Au (space group Fm-3m), dilute Y solute
functional: ML-r2SCAN
E_sol relative to the pure solute element: -2.7 eV